The numbers that follow are not calculations or measurements: all are machine-learned estimates of what the specified method would give. Some random noise has been added.

The entry for the Au(001)/NaCl(001) (rock salt structure) interface after the addition of O impurities at 1.2e15 cm⁻² (remark: not checked against measurements) records the ML-estimated r2SCAN relaxed work of separation (impurity left on the energetically preferred surface) as about 0.1 J/m².
Using ML-estimated r2SCAN, we find that the film-substrate work of separation (including relaxation, with the impurity remaining on the surface where it is more stable) for Sn(100) deposited over F at 3/4 monolayer coverage on B-ended aluminium diboride-type ZrB2(0001) (remark: not checked against measurements) is about 1.1 J/m².
The ML-estimated r2SCAN film-substrate work of separation (including relaxation, with the impurity remaining on the surface where it is more stable) for an overlayer of Al(111) on V-ended aluminium diboride-type VB2(0001) with an amount of N equivalent to 2/3 ML at the buried interface (remark: not checked against measurements) is 2.80 J/m2.
Checked the ML-estimated r2SCAN+rVV10 relaxed work of separation (impurity left on the energetically preferred surface) for the interface between Pt(001) and β-silicon nitride-type Si3N4(0001) containing 1.1e15 C atoms per square centimetre (remark: this method failed its lab check) and got 3.5 J/m2.
At the ML-estimated HSE06 level, the pair binding energy for the Ag adatom with one Zr atom adsorbed on the sheet as its nearest neighbour in monolayer MoS2 (remark: all defects neutral) is 2.2 eV.
If ML-estimated HSE06 is used for a defect pair in CdTe with an interstitial Cr atom next to Sc occupying one Cd site, the resulting pairing energy (isolated neutral defects minus neutral pair, positive if bound) is 1.05 eV.
The table lists the ML-estimated r2SCAN+rVV10 work of adhesion (energy per area to part the interface into relaxed surfaces, leaving the impurity where the energy is lower) for Sb(0001) deposited over P impurities at 3.6e14 cm⁻² on LaOBr(001) (matlockite structure) (remark: this method failed a lab check: a work of adhesion's change between two substrates) as 0.0 J/m².
Within ML-estimated r2SCAN+rVV10, the relaxed film-substrate work of separation for a layer of Au(111) on a substrate of SrMoO4(001) (scheelite structure) with an amount of B equivalent to 1 ML sandwiched between them (remark: this method failed a lab check: a work of adhesion's change between two substrates) comes to 0.7 J/m².
System: the first-neighbour pair formed by Sc at a site normally held by In and Nb on the In sublattice in In2O3; functional: ML-estimated HSE06; pair binding energy (energy of the isolated neutral defects minus that of the neutral pair): 0.0 eV.
